## X$_1$-La$_2$SiO$_5$(10-1) covered by bcc Ra(110)
ML-r²SCAN+rVV10 results
remark: this method failed a lab check
work of interfacial separation: 0.74 J m⁻²

## cubic Ir(100) covered by hexagonal Pd$_2$Ge(11-21)
ML-r²SCAN+rVV10 results
remark: this method failed a lab check
work of interfacial separation: 4.09 J m⁻²

## Im-3m Ta(110) on Fm-3m BaF2(110)
ML-r²SCAN+rVV10 results
remark: this method failed a lab check
work of interfacial separation: 0.73 J m⁻²

## cubic BaO(100)/rhombohedral BaSnF6(01-12) stack
ML-r²SCAN+rVV10 results
remark: this method failed a lab check
work of interfacial separation: 0.47 J m⁻²

## tetragonal La$_2$O$_2$Te(103) covered by rock-salt MgO(100), fit 2
ML-r²SCAN+rVV10 results
remark: this method failed a lab check
work of interfacial separation: 0.70 J m⁻²

## bcc Nb(111) covered by trigonal SnS$_2$(0001)
ML-r²SCAN+rVV10 results
remark: this method failed a lab check
work of interfacial separation: 4.09 J m⁻²

## orthorhombic ScAlO$_3$(100) covered by orthorhombic SrSi$_6$N$_8$(100), fit 2
ML-r²SCAN+rVV10 results
remark: this method failed a lab check
work of interfacial separation: 2.85 J m⁻²

## Pca21 ZrO2(110) on Fm-3m Li2Se(111), fit 2
ML-r²SCAN+rVV10 results
remark: this method failed a lab check
work of interfacial separation: 1.10 J m⁻²